Machine-learning estimates, not calculations

At the ML-hybrid DFT (HSE06) level, Lu on Zn's site next to interstitial C in ZnTe [F-43m] shows an E_bind (energy cost of separating the pair) for (Lu_Zn–C_i)⁰ from Lu_Zn⁺ + C_i⁻ of 0.84 eV.
At the surrogate hybrid DFT (HSE06) level, a nearest-neighbor Ni_B–Ga_B pair in c-BN (remark: shallow levels aren't counted) shows an E(2−/−) - E_VBM of 4.71 eV.
At the ML-predicted hybrid DFT (HSE06) level, a nearest-neighbor Cl_O–Al_La pair in hexagonal La2O3 [P-3m1, #164] shows an E_bind (energy cost of separating the pair) for neutral pair from neutral constituents of 1.07 eV.
At the surrogate hybrid DFT (HSE06) level, interstitial Cr next to interstitial Na in C [Fd-3m] shows an E_bind (energy cost of separating the pair) for (Cr_i–Na_i)²⁺ from Cr_i⁺ + Na_i⁺ of -0.31 eV.
At the ML-estimated hybrid DFT (HSE06) level, interstitial C next to interstitial H in MgO [Fm-3m] shows an E_bind (energy cost of separating the pair) for (C_i–H_i)⁵⁺ from C_i⁴⁺ + H_i⁺ of -1.27 eV.
At the surrogate hybrid DFT (HSE06) level, a nearest-neighbor Sr_Al–Ag_Al pair in α-Al2O3 [R-3c, #167] shows an E_bind (energy cost of separating the pair) for (Ag_Al–Sr_Al)²⁺ from Ag_Al⁺ + Sr_Al⁺ of 0.8 eV.
At the ML-predicted hybrid DFT (HSE06) level, a nearest-neighbor Ca_Si–Al_Si pair in sinoite (Si2N2O) (remark: shallow levels aren't counted) shows an E(2−/−) - E_VBM of 2.42 eV.
According to surrogate hybrid DFT (HSE06), Be on Ga's site next to Y on Ga's site in wurtzite GaN [P63mc] has an E_bind (energy cost of separating the pair) for (Be_Ga–Y_Ga)⁻ from Be_Ga⁻ + Y_Ga⁰ of 0.2 eV.
At the surrogate DFT (r2SCAN) level, titanium-vacancy-assisted migration of titanium-site arsenic in TiN [Fm-3m, #225] (rock-salt) shows a migration barrier of 3.5 eV.
At the ML-estimated hybrid DFT (HSE06) level, a nearest-neighbor La_Hf–F_O pair in monoclinic HfO2 shows an E_bind (energy cost of separating the pair) for (F_O–La_Hf)²⁺ from F_O⁺ + La_Hf⁺ of 0.18 eV.
According to ML-hybrid DFT (HSE06), a nearest-neighbor Mg_Zr–B_Zr pair in zircon (ZrSiO4) (remark: shallow levels aren't counted) has an E(0/+) - E_VBM of 0.55 eV.
According to surrogate hybrid DFT (HSE06), a nearest-neighbor Ni_i–Ti_Sn pair in tetragonal rutile SnO2 (remark: shallow levels aren't counted) has an E(0/+) - E_VBM of 2.56 eV.
According to ML-estimated hybrid DFT (HSE06), Cl on Ge's site next to interstitial H in diamond-cubic Ge [Fd-3m] has an E_bind (energy cost of separating the pair) for neutral pair from neutral constituents of 2.22 eV.
At the ML-estimated hybrid DFT (HSE06) level, a nearest-neighbor N_O–As_Ti pair in rutile TiO2 shows an E_bind (energy cost of separating the pair) for Fermi level at the host's own trapped hole's level of -0.01 eV.
According to ML-estimated hybrid DFT (HSE06), Ca on Ga's site next to Mo on Ga's site in beta-Ga2O3 [C2/m] has an E_bind (energy cost of separating the pair) for (Ca_Ga–Mo_Ga)⁻ from Ca_Ga⁻ + Mo_Ga⁰ of 0.06 eV.
At the ML-predicted hybrid DFT (HSE06) level, a nearest-neighbor Vac_Sn–Ta_Sn pair in alpha-SnO shows an E_bind (energy cost of separating the pair) for neutral pair from neutral constituents of 1.3 eV.
At the ML-DFT (r2SCAN) level, gold-vacancy-assisted migration of gold-site indium in Au [Fm-3m, #225] (fcc) shows a migration barrier of 0.72 eV.
At the estimated hybrid DFT (HSE06) level, Sr on Si's site next to interstitial N in beta-Si3N4 [P63/m] (remark: shallow levels aren't counted) shows an E(2+/3+) - E_VBM of 0.23 eV.
At the ML-estimated hybrid DFT (HSE06) level, La on In's site next to Lu on In's site in bixbyite In2O3 [Ia-3] shows an E_bind (energy cost of separating the pair) for neutral pair from neutral constituents of 0.03 eV.
At the estimated hybrid DFT (HSE06) level, N migration by the vacancy mechanism in GaP [F-43m] (zinc-blende, on P's site, paired with a vacancy of P, charge +1) shows a migration barrier of 2.84 eV.
According to estimated hybrid DFT (HSE06), a nearest-neighbor Sc_Al–F_As pair in B3 AlAs has an E_bind (energy cost of separating the pair) for (F_As–Sc_Al)⁰ from F_As⁰ + Sc_Al⁰ of 0.92 eV.
At the ML-predicted hybrid DFT (HSE06) level, a nearest-neighbor K_i–Zn_W pair in 2H-WSe2 shows an E_bind (energy cost of separating the pair) for (Zn_W–K_i)⁺ from Zn_W⁰ + K_i⁺ of 0.36 eV.
At the ML-estimated hybrid DFT (HSE06) level, a nearest-neighbor Cu_i–Sn_Zr pair in monoclinic ZrO2 shows an E_bind (energy cost of separating the pair) for n-type limit, EF = Ec of 0.16 eV.
According to ML-hybrid DFT (HSE06), a nearest-neighbor Vac_F–Al_Ca pair in CaF2 [Fm-3m, #225] (remark: shallow levels aren't counted) has an E(0/+) - E_VBM of 7.69 eV.
According to ML-estimated hybrid DFT (HSE06), Ge on Si's site next to a vacancy of Si in 3C-SiC [F-43m] (remark: shallow levels aren't counted) has an E_CBM - E(0/+) of 2.17 eV.
At the estimated hybrid DFT (HSE06) level, a nearest-neighbor Li_i–Lu_Ce pair in ceria (CeO2) (remark: shallow levels aren't counted) shows an E(0/+) - E_VBM of 0.64 eV.
At the ML-hybrid DFT (HSE06) level, a nearest-neighbor Sn_Ge–Nb_Si pair in zincblende SiGe (an ordered alloy) (remark: shallow levels aren't counted) shows an E(−/0) - E_VBM of 1.03 eV.
At the ML-estimated hybrid DFT (HSE06) level, a nearest-neighbor Te_O–S_O pair in alpha-quartz SiO2 [P3221, #154] shows an E_bind (energy cost of separating the pair) for EF = Ev + Eg/2 of 0.39 eV.
At the ML-estimated hybrid DFT (HSE06) level, a nearest-neighbor Zn_i–La_Zn pair in B4 ZnO (remark: shallow levels aren't counted) shows an E(+/3+) - E_VBM of 2.25 eV.
According to ML-predicted hybrid DFT (HSE06), a nearest-neighbor Ta_Si–Ta_Si pair in HfSiO4 [I41/amd, #141] has an E_bind (energy cost of separating the pair) for neutral pair from neutral constituents of 0.96 eV.
At the surrogate DFT (r2SCAN) level, H migration by the interstitial mechanism in LiTaO3 [R3c] (rhombohedral, charge -1) shows a migration barrier of 0.92 eV.
According to ML-predicted DFT (r2SCAN), chromium diffusing interstitially in Y3Al5O12 [Ia-3d, #230] (garnet, q=+2) has a migration barrier of 0.9 eV.